ML-r²SCAN predicts that hafnium selenide (Hf3Se4) (C2/m, #12) has a width of hyperbolic range of 0.000 eV.
ML-r²SCAN predicts that Nb6GeTe3S2 (C2/m) has a width of hyperbolic range of 0.012 eV.